Approximate values from a learned model for known or invented materials:

When a single Lu ↔ S site swap in LuInS2 [R-3m] (charge: 0) is calculated with ML-DFT-r2SCAN, the energy cost of swapping two nearby atoms is 8.6 eV.

When a single K ↔ Ta site swap in K2TaF6 [P-31m] (charge: 0) is calculated with ML-DFT-r2SCAN, the energy cost of swapping two nearby atoms is 4.5 eV.

When a single Ta ↔ C site swap in Ta3C2 [Fddd] (charge: 0) is calculated with ML-DFT-r2SCAN, the energy cost of swapping two nearby atoms is 9.6 eV.

We ran ML-r2SCAN+rVV10 on At and Lu on each other's sites in Li3LuAt6 [P21/m] (charge: 0) and found that its energy cost of swapping two nearby atoms is 3.7 eV.

We ran ML-r2SCAN+U on a single Ba ↔ La site swap in BaLaV2O6 [C2/c] (charge: 0) and found that its energy cost of swapping two nearby atoms is 0.7 eV.

When Ca and Ti on each other's sites in CaTiF5 [C2/c] (charge: 0) is calculated with ML-r2SCAN+U, the energy cost of swapping two nearby atoms is 1.9 eV.

We ran ML-DFT-r2SCAN on a single Mg ↔ Ra site swap in Ra3MgIrO6 [R-3c] (charge: 0) and found that its energy cost of swapping two nearby atoms is 2.6 eV.

When a single Hf ↔ Si site swap in Hf2Si [P6_3/mmc] (charge: 0) is calculated with ML-DFT-r2SCAN, the energy cost of swapping two nearby atoms is 4.5 eV.

When Sr and Sc on each other's sites in SrSc2Si3O10 [P21/m] (charge: 0) is calculated with ML-DFT-r2SCAN, the energy cost of swapping two nearby atoms is 2.5 eV.

We ran ML-r2SCAN+rVV10 on a single Cs ↔ U site swap in Cs5U2S4ICl8 [Immm] (charge: 0) and found that its energy cost of swapping two nearby atoms is 3.1 eV.

When Sr and Zn on each other's sites in SrPd2Zn4 [P42/mnm] (charge: 0) is calculated with ML-DFT-r2SCAN, the energy cost of swapping two nearby atoms is 2.3 eV.

We ran ML-DFT-r2SCAN on a single Ag ↔ Ge site swap in Ag6GeO4(SeO4) [I4_1/amd] (charge: 0) and found that its energy cost of swapping two nearby atoms is 4.7 eV.

When a single Co ↔ Rh site swap in Co2Rh7 [Fmmm] (charge: 0) is calculated with ML-DFT-r2SCAN, the energy cost of swapping two nearby atoms is -0.1 eV.

When a single Al ↔ Sr site swap in Sr2Al2O5 [Ima2] (charge: 0) is calculated with ML-DFT-r2SCAN, the energy cost of swapping two nearby atoms is 4.1 eV.

When a single B ↔ Rh site swap in SeRhB4 [Pbam] (charge: 0) is calculated with ML-DFT-r2SCAN, the energy cost of swapping two nearby atoms is 2.8 eV.

When a single Ba ↔ Ra site swap in Ba2RaV6ZnCu2O22 [Cm] (charge: 0) is calculated with ML-DFT-r2SCAN, the energy cost of swapping two nearby atoms is 0.0 eV.

When a single Pd ↔ Ge site swap in SrPd2Ge2 [I4/mmm] (charge: 0) is calculated with ML-DFT-r2SCAN, the energy cost of swapping two nearby atoms is 1.1 eV.

When a single Rb ↔ In site swap in Cs2RbInF6 [Fm-3m] (charge: 0) is calculated with ML-DFT-r2SCAN, the energy cost of swapping two nearby atoms is 3.0 eV.

We ran ML-r2SCAN+rVV10 on a single Se ↔ Np site swap in B1 NpSe (charge: 0) and found that its energy cost of swapping two nearby atoms is 7.6 eV.

When a single Zn ↔ Fe site swap in Zn2FeGeS4 [I-42m] (charge: 0) is calculated with ML-DFT-r2SCAN, the energy cost of swapping two nearby atoms is 0.0 eV.

We ran ML-DFT-r2SCAN on a single Mg ↔ Ti site swap in MgTiN2 [I4_1/amd] (charge: 0) and found that its energy cost of swapping two nearby atoms is 0.2 eV.

We ran ML-DFT-r2SCAN on a single Sc ↔ Bi site swap in Co2ScBi [Fm-3m] (charge: 0) and found that its energy cost of swapping two nearby atoms is 2.0 eV.

When a single Ca ↔ V site swap in VCa5 [P4/mmm] (charge: 0) is calculated with ML-DFT-r2SCAN, the energy cost of swapping two nearby atoms is 1.2 eV.

We ran ML-DFT-r2SCAN on a single Pt ↔ Ni site swap in Sc2NiPt [P4/mmm] (charge: 0) and found that its energy cost of swapping two nearby atoms is 0.1 eV.

When Li and Ge on each other's sites in LiGe2Te3 [Pnma] (charge: 0) is calculated with ML-r2SCAN+rVV10, the energy cost of swapping two nearby atoms is 0.3 eV.

We ran ML-DFT-r2SCAN on a single Ba ↔ C site swap in BaC4O4 [I4/mcm] (charge: 0) and found that its energy cost of swapping two nearby atoms is 6.1 eV.

When a single Te ↔ Ga site swap in LaGaTe2 [P6/mmm] (charge: 0) is calculated with ML-r2SCAN+rVV10, the energy cost of swapping two nearby atoms is 2.3 eV.

When a single W ↔ Np site swap in NaNpW2O8 [I-4] (charge: 0) is calculated with ML-DFT-r2SCAN, the energy cost of swapping two nearby atoms is 4.2 eV.

When a single Ge ↔ Ir site swap in Ir3GeO8 [P-43m] (charge: 0) is calculated with ML-DFT-r2SCAN, the energy cost of swapping two nearby atoms is 1.1 eV.

We ran ML-DFT-r2SCAN on C and Ti on each other's sites in TiC [P-6m2] (charge: 0) and found that its energy cost of swapping two nearby atoms is 12.6 eV.

When a single Si ↔ Mg site swap in MgSiF6 [P-31c] (charge: 0) is calculated with ML-DFT-r2SCAN, the energy cost of swapping two nearby atoms is 4.7 eV.

We ran ML-DFT-r2SCAN on a single Zn ↔ Ga site swap in La3Ga4Zn7 [C2/m] (charge: 0) and found that its energy cost of swapping two nearby atoms is 0.0 eV.